Neither calculated nor measured, every value below is a machine-learned model's estimate of what the named method would find. Some random noise has been added.

Applied to the S interstitial adjacent to a native F interstitial (S_i–F_i) in CaF2 (Fm-3m, No. 225), ML-predicted HSE06 gives the binding energy Eb (neutral defects, positive = bound) as 2.5 eV.
Checked the ML-predicted HSE06 pairing energy (> 0 is attractive) for neutral defects for substitutional Au on the Zn site next to substitutional Mn on the Zn site (AuZn–MnZn) in indium gallium zinc oxide (P2/m, monoclinic, atomically ordered alloy) and got 2.83 eV.
The binding energy E_b (neutral pair from neutral constituents, isolated defects minus complex) that ML-predicted HSE06 assigns to Co on Sn's site next to Sb on O's site in alpha-SnO (P4/nmm) is about 1.2 eV.
If you need the pairwise binding energy for Pt occupying one Te site paired with Sn on the Te sublattice at nearest-neighbour distance in 1L-MoTe2 (remark: all defects neutral), ML-predicted HSE06 gives about 1.5 eV.
We report the ML-predicted HSE06 pair binding energy (neutral charge states, negative if unbound) for an added Ta atom on top of the layer directly beside the Cu-on-W substitution in 1L-WS2 as 5.8 eV.
In the ML-predicted HSE06 description of a pair made of silicon substituting for oxygen and tungsten substituting for beryllium in wurtzite BeO, the association energy (energy released on pairing) for neutral pair from neutral constituents is 6.01 eV.
Based on ML-predicted HSE06, the association energy (energy released on pairing) for neutral defects for a F interstitial next to a substitutional Br impurity at the As site in CuAu-I ordered InGaAs2 (long-range-ordered alloy) is estimated at 1.6 eV.
According to ML-predicted HSE06, the neutral binding energy (referenced to the two isolated neutral defects, positive if pairing is favoured) for a defect pair in 1L-MoTe2 with an empty Mo lattice site next to an extra W atom on the monolayer equals about 4.24 eV.
Note that the ML-predicted HSE06 association energy (positive if bound) for neutral pair from neutral constituents for interstitial O next to interstitial Ru in HfSiO4 (I41/amd) is about 4.0 eV.
Here the E_bind (neutral pair from neutral constituents, positive = bound) for the complex formed by a Sb-for-O substitution and an Al interstitial (Sb(O)–Alᵢ) in A-lanthanum oxide is given by ML-predicted HSE06 as about 3.8 eV.
Density functional theory with ML-predicted HSE06 puts the pair binding energy (neutral pair from neutral constituents, > 0 is attractive) for zinc at an interstitial site complexed with a nickel dopant on a silicon site in zinc-blende carborundum at 4.6 eV.
Property: complex binding energy (isolated defects minus complex) for neutral defects; system: Cl on O's site next to Mg on N's site in Si2N2O (Cmc21); ML-predicted HSE06 value: about 4.0 eV.
